Machine-learning estimates, not calculations

La2O3, Cl_i^+1, hexagonal by ML-r2SCAN → migration barrier 1.3 eV
wurtzite ZnO, interstitially diffusing Co, q = +3 by surrogate HSE06 → migration barrier 1.25 eV
LiTaO3 (R3c), N in interstitial configuration carrying total charge -1, rhombohedral by ML-estimated HSE06 → activation energy for migration 1.12 eV
GaAs, -1 state of vacancy-mediated I_As (V_As partner), zinc-blende by ML-estimated r2SCAN → migration enthalpy 3.11 eV